Compound	Space group	System	Functional	Result
NaHSO4	P21/c	(010) surface, from the bulk band edges	ML-hybrid DFT (HSE06)	VBM depth below vacuum 8.76 eV
SnP3 on CdTe(001)	-	-	ML-DFT (r2SCAN)	specific interface energy γ_i 0.57 J/m2